All results below come from a machine-learned surrogate that estimates what the named method would give; none is a calculation or measurement. Some random noise has been added.

ML-estimated HSE06 pair binding energy (neutral charge states, negative if unbound) for Bi occupying one B site in the first coordination shell of the Pd_B substitutional defect in cubic BN: 1.46 eV.
Result for the Pd_Ge substitutional defect and an extra Sc atom between lattice sites side by side in rutile GeO2, ML-estimated HSE06 level, binding energy (cost of moving the two defects far apart, all species neutral): about 3.13 eV.
The table lists the ML-estimated HSE06 neutral complex binding energy for wurtzite GaN with Si on the N sublattice sitting right next to a single Sb atom replacing N as 1.7 eV.
For the W_i defect in the first coordination shell of one Na atom in an interstitial position in fluorite CeO2, the complex binding energy (sum of the two neutral formation energies minus that of the neutral pair) at the ML-estimated HSE06 level of theory is about 1.0 eV.
For the binding energy (energy released when two neutral defects form a neutral pair) of vanadium at a site normally held by La and the Sc-on-Al substitution in adjacent positions in the rhombohedral LaAlO3 lattice, ML-estimated HSE06 yields 0.8 eV.
ML-estimated HSE06 predicts the pair binding energy (neutral charge states, negative if unbound) for substitutional Sb on the As site paired with the P_Ga substitutional defect at nearest-neighbour distance in InGaAs2 to be about 0.7 eV.
The pair binding energy (energy of the isolated neutral defects minus that of the neutral pair) obtained with ML-estimated HSE06 for a pair of adjacent defects in monolayer MoSe2 comprising one N atom adsorbed on the sheet and the N_Se substitutional defect is 1.60 eV.
System: an extra C atom between lattice sites directly beside the Pt_i defect in 3C-SiC; functional: ML-estimated HSE06; binding energy (cost of moving the two defects far apart, all species neutral): 2.4 eV.
ML-estimated HSE06 predicts the binding energy (separated minus paired, all defects neutral) for a pair of adjacent defects in 4H-SiC comprising a single Sc atom replacing Si and substitutional Br on the C site to be about 3.4 eV.
For the pairwise binding energy of 3C-SiC containing Ge occupying one Si site and the Te_C substitutional defect as nearest neighbours (remark: all defects neutral), ML-estimated HSE06 yields 1.01 eV.
